Machine-learning estimates, not calculations

When the first-neighbour pair formed by a single Mg atom replacing C and F substituting for Si in 4H-SiC is calculated with ML-predicted HSE06, the pair binding energy (F_Si(+2) + Mg_C(+1) → F_Si–Mg_C(+3)) is 3.13 eV.
When phosphorus replacing a germanium atom next to sulfur in place of one germanium atom in zinc-blende SiGe (space group F-43m) (an ordered alloy) is calculated with ML-HSE06, the neutral complex dissociation energy is 0.46 eV.
When a complex of tellurium replacing an antimony atom and an iron atom at an interstitial site in zinc-blende GaSb is calculated with surrogate HSE06, the binding energy for E_F pinned at the valence band's top is -0.18 eV.
When Cd on the Ge site paired with interstitial Mn in quartz-type GeO2 is calculated with ML-HSE06, the binding energy (positive if they attract) (Cd_Ge(0) + Mn_i(+2) → Cd_Ge–Mn_i(+2)) is 1.53 eV.
We ran ML-HSE06 on a P atom occupying a Si site paired with an extra, interstitial C atom in c-Si and found that its complex binding energy with E_F at mid-gap is 0.42 eV.
When the Zr_Si-O_i complex in β-Si3N4 is calculated with ML-predicted HSE06, the binding energy, neutral complex from neutral partners is 0.95 eV.
We ran estimated HSE06 on a Cr_i interstitial beside a Ge_C substitution in diamond and found that its energy released by the reaction Ge_C(0) + Cr_i(+2) → Ge_C–Cr_i(+2) is 0.4 eV.
We ran ML-predicted HSE06 on La substituting for Ga and a vacant In site on neighbouring sites in In0.5Ga0.5As, with In and Ga in alternate (001) planes (the real alloy is mostly random) and found that its binding energy of the pair in charge state -1 is 0.61 eV.
We ran estimated HSE06 on the 1NN complex of substitutional Ti on the Zn site with C substituting for Zn in wurtzite ZnO (space group P63mc) and found that its binding energy (positive if they attract) (between neutral defects) is 0.83 eV.
When a Na atom occupying a Mg lattice site neighboring an interstitial vanadium atom in MgO is calculated with surrogate HSE06, the binding energy Eb ((Na_Mg–vanadium_i)^•• formed from Na_Mg′ + vanadium_i^•••, isolated defects minus complex) is 1.58 eV.
We ran ML-estimated HSE06 on a nearest-neighbor pair of a Cl atom at an interstitial site and Mg substituting for B in h-BN (space group P63/mmc) and found that its binding energy (positive if they attract) (Mg_B(+1) + Cl_i(+1) → Mg_B–Cl_i(+2)) is 0.85 eV.
We ran ML-estimated HSE06 on Y at a site normally held by Al and substitutional S on the O site on neighbouring sites in θ-Al2O3 and found that its binding energy (positive if they attract) (S_O(+2) + Y_Al(0) → S_O–Y_Al(+2)) is 0.66 eV.
When a single Nb atom replacing Al paired with a vacancy left by a missing Al atom at nearest-neighbour distance in wurtzite AlN (space group P63mc) is calculated with ML-HSE06, the binding energy of the +2 complex is 0.66 eV.
We ran ML-estimated HSE06 on the nearest-neighbour pair of an extra Mn atom between lattice sites and substitutional As on the O site in fluorite CeO2 and found that its charge-conserving binding energy for As_O(+3) + Mn_i(+3) → As_O–Mn_i(+6) is -0.55 eV.
When fluorine replacing an oxygen atom paired with selenium substituting for oxygen in β-Ga2O3 is calculated with ML-estimated HSE06, the binding energy (positive if they attract) (Fermi level at the conduction band's bottom) is 0.17 eV.
We ran surrogate HSE06 on Li occupying one Hf site immediately neighbouring Ta occupying one Hf site in HfZrO4 (space group Pc) (an ordered alloy) and found that its binding energy (positive if they attract) (between neutral defects) is 3.88 eV.
When a nearest-neighbor pair of a F atom at an interstitial site and a Mg atom occupying an In site in InGaZnO4 (space group P2/m) (an ordered alloy) is calculated with estimated HSE06, the complex binding energy for total charge +1 is 1.05 eV.
When the Si_Zr-Cu_i complex in monoclinic ZrO2 is calculated with ML-estimated HSE06, the binding energy (positive if they attract) (between neutral defects) is 1.36 eV.
We ran estimated HSE06 on iodine in place of one selenium atom paired with interstitial nitrogen in 2H-WSe2 and found that its defect-pair binding energy for I_Se(+1) + N_i(+1) → I_Se–N_i(+2) is -0.43 eV.
When the nearest-neighbour pair of N at a site normally held by O and one Y atom in place of a host Si atom in orthorhombic Si2N2O is calculated with ML-estimated HSE06, the binding energy with pair and constituents neutral is 0.94 eV.
We ran ML-predicted HSE06 on Mn on Hf's site next to W on Hf's site in monoclinic HfO2 and found that its binding energy, neutral complex from neutral partners is 2.6 eV.
When the Ge_Ga substitutional defect with Lu on the Ga sublattice as its nearest neighbour in zinc-blende GaAs is calculated with estimated HSE06, the binding energy (positive if they attract) (between neutral defects) is 0.02 eV.
When the Li_i defect paired with the Sc-on-In substitution at nearest-neighbour distance in zinc-blende InP is calculated with surrogate HSE06, the fixed-charge binding energy for Sc_In(0) + Li_i(+1) → Sc_In–Li_i(+1) is 0.02 eV.
We ran estimated HSE06 on a nearest-neighbor pair of interstitial fluorine and a S_O substitution in alpha-quartz SiO2 and found that its binding energy for E_F pinned at the conduction band's bottom is 0.57 eV.
When a nearest-neighbor pair of a Cr interstitial and As at a Ge site in diamond-cubic Ge (space group Fd-3m) is calculated with estimated HSE06, the defect-pair binding energy for As_Ge(+1) + Cr_i(0) + e⁻ → As_Ge–Cr_i(0) is 0.26 eV.
We ran surrogate HSE06 on a nearest-neighbor pair of a C interstitial and Ti replacing a Ga atom in zinc-blende GaP and found that its defect-pair binding energy for Ti_Ga(0) + C_i(0) → Ti_Ga–C_i(0) is 0.93 eV.
We ran ML-estimated HSE06 on a complex of carbon substituting for hafnium and a tin atom occupying a silicon site in HfSiO4 (space group I41/amd) and found that its stabilization energy of the pair in C_Hf(-3) + Sn_Si(-2) → C_Hf–Sn_Si(-5) is 0.71 eV.
When a Te_O substitution beside Se substituting for O in hexagonal La2O3 is calculated with ML-estimated HSE06, the association energy for Se_O(+2) + Te_O(+4) → Se_O–Te_O(+6) is 0.35 eV.
We ran ML-predicted HSE on Al on Sc's site next to interstitial vanadium (V, which isn't a vacancy) in cubic Sc2O3 (space group Ia-3) and found that its association energy for n-type limit, EF = Ec (> 0 is attractive) is 0.68 eV.
We ran ML-estimated HSE06 on Cu on the Ca sublattice as a nearest neighbour of a single Ti atom replacing Ca in fluorite CaF2 and found that its pair binding energy (Cu_Ca(-1) + Ti_Ca(+2) → Cu_Ca–Ti_Ca(+1)) is 1.3 eV.
When calcium on the indium site paired with a manganese interstitial in bixbyite In2O3 is calculated with surrogate HSE06, the energy released by the reaction Ca_In(-1) + Mn_i(+2) → Ca_In–Mn_i(+1) is 1.25 eV.
When P occupying one Si site with an extra Cr atom between lattice sites as its nearest neighbour in ZrSiO4 (space group I41/amd) is calculated with surrogate HSE06, the pair binding energy for a Fermi level at mid-gap is -0.18 eV.